| Formula | Space group | Method | Estimated onset–gap separation (E_onset − E_gap) [eV] |
|---|---|---|---|
| AgCuInF6 | C2/c | ML-r2SCAN shifted to the HSE06 gap | 0.033 |
| Cr3La(BO3)4 | P21/m | ML-r2SCAN+U shifted to the HSE06 gap | 0.229 |
| Cs2RbBa2Cl7 | P21/m | ML-r2SCAN+rVV10 shifted to the HSE06 gap | 0.206 |
| N13H6CrO5 | P-1 | ML-r2SCAN+rVV10 shifted to the HSE06 gap | 0.068 |
| V2Te2O7Pt2 | P-1 | ML-r2SCAN+U+rVV10 shifted to the HSE06 gap | 0.251 |
| SrCuPdF6 | P42nm | ML-r2SCAN shifted to the HSE06 gap | 0.074 |
| Rb3Mg4Tl3V2Cl24 | C2/c | ML-r2SCAN+rVV10 shifted to the HSE06 gap | 0.072 |
| C14H13N2O6V | P-1 | ML-r2SCAN+rVV10 shifted to the HSE06 gap | 0.046 |